1. CuBSe2 in I-42d, B on the Se site (B_Se): ML-HSE06 hybrid DFT (remark: further charges may be stable) (0/-) defect level above the top of the valence band 0.46 eV
2. SrTeSe2 in Pm, Sb on the Se site (Sb_Se): ML-r2SCAN+rVV10 with HSE06 band edges (remark: further charges may be stable) (0/-) defect level above the top of the valence band 0.27 eV